compound; space group; case; theory; migration barrier [eV]
Ni₅BeGe₃; P6₃/mcm, No. 193; Ge diffusion via vacancies, path: the easiest; ML-r2SCAN on a learned potential's paths; 0.61
NiAu₂Te₂; Ibam, No. 72; Ni interstitial migration, path: the easiest; ML-r2SCAN on a learned potential's paths; 0.65
K₂NiTe₂; Immm, No. 71; K diffusion via vacancies, ion charge: 3, path: the easiest; ML-r2SCAN+rVV10 on a learned potential's paths; 0.43
GeSi₂; R-3m, No. 166; Ge diffusion via vacancies, path: the easiest; ML-r2SCAN on a learned potential's paths; 0.74
SrIn₃; P6₃/mmc, No. 194; In interstitial migration, path: the easiest; ML-r2SCAN on a learned potential's paths; 0.08
ZrSi2-type HfGe₂; -; Ge diffusion via vacancies, path: the easiest; ML-r2SCAN on a learned potential's paths; 0.26
Zn₄CO; Pm, No. 6; O diffusion via vacancies, path: the easiest; ML-r2SCAN on a learned potential's paths; 1.66
MoP₂; I4₁/amd, No. 141; P interstitial migration, path: the easiest; ML-r2SCAN on a learned potential's paths; 0.58
Cs6NpO6; R-3; Np migration by the vacancy mechanism, charge: 2, path: the easiest; ML-r2SCAN on a learned potential's paths; 2.49
KGeB₃; Cmcm, No. 63; B diffusion via vacancies, path: the easiest; ML-HSE06 on a learned potential's paths; 1.65
TaMo7; Im-3m; Mo migration by the vacancy mechanism, path: the easiest; ML-r2SCAN on a learned potential's paths; 1.64
Sr₃ErTcMoO₉; P-1, No. 2; Sr diffusion via vacancies, ion charge: 2, path: the easiest; ML-r2SCAN+U on a learned potential's paths; 2.52
LaV₃O₉; P2₁/m, No. 11; La diffusion via vacancies, ion charge: 3, path: the easiest; ML-HSE06 on a learned potential's paths; 2.36
Al₂Co₄Ag₁₅Rh₆; P-31m, No. 162; Ag diffusion via vacancies, path: the easiest; ML-r2SCAN on a learned potential's paths; 0.45
Sr₂Sn; Fm-3m, No. 225; Sn interstitial migration, path: the easiest; ML-r2SCAN on a learned potential's paths; 0.87
K2Ag2PtS4; Fddd; Ag migration by the vacancy mechanism, charge: 1, path: the easiest; ML-r2SCAN on a learned potential's paths; 0.67
SbSi₃Te₆; P2₁/m, No. 11; Te interstitial migration, path: the easiest; ML-r2SCAN+rVV10 on a learned potential's paths; 0.32
BeSi3B21As3; P-1; Si migration by the interstitial mechanism, charge: 3, path: the easiest; ML-HSE06 on a learned potential's paths; 0.99
Bi₃ScO₆; P2₁/c, No. 14; Bi diffusion via vacancies, ion charge: 2, path: the easiest; ML-r2SCAN on a learned potential's paths; 2.22
CaLu2O4; Pnma; Ca migration by the vacancy mechanism, charge: 2, path: the easiest; ML-HSE06 on a learned potential's paths; 0.78
Ba2Mn2OSe2H2; I4/mmm; Ba migration by the interstitial mechanism, charge: 2, path: the easiest; ML-r2SCAN on a learned potential's paths; 0.76
SrRu₂O₆; P-31m, No. 162; Sr diffusion via vacancies, ion charge: 2, path: the easiest; ML-HSE06 on a learned potential's paths; 2.18
Mg₃Ta₉O₂₀; P1, No. 1; Mg diffusion via vacancies, ion charge: 2, path: the easiest; ML-r2SCAN+U on a learned potential's paths; 1.63
Co₅Au₂Al₆; P4/mmm, No. 123; Al diffusion via vacancies, path: the easiest; ML-r2SCAN on a learned potential's paths; 1.18
Al2Te3; C2/m; Al migration by the vacancy mechanism, charge: 2, path: the easiest; ML-r2SCAN+rVV10 on a learned potential's paths; 0.77
GeCoGa; Pnma, No. 62; Ga interstitial migration, path: the easiest; ML-r2SCAN on a learned potential's paths; 0.43
Ga₂O₃; Ia-3, No. 206; O diffusion via vacancies, ion charge: -2, path: the easiest; ML-r2SCAN+U on a learned potential's paths; 1.10
Ti2Ge3Si; Pmma; Ge migration by the vacancy mechanism, path: the easiest; ML-r2SCAN on a learned potential's paths; 0.34
Ge; R-3m, No. 166; Ge interstitial migration, path: the easiest; ML-r2SCAN+rVV10 on a learned potential's paths; 0.21
LaYAsGe; R3m; Ge migration by the interstitial mechanism, path: the easiest; ML-r2SCAN+rVV10 on a learned potential's paths; 0.60
MnPb7Se8; Fm-3m; Pb migration by the vacancy mechanism, charge: 2, path: the easiest; ML-r2SCAN+rVV10 on a learned potential's paths; 1.45
CaGa₂O₄; Pnma, No. 62; O diffusion via vacancies, ion charge: -2, path: the easiest; ML-HSE06 on a learned potential's paths; 0.76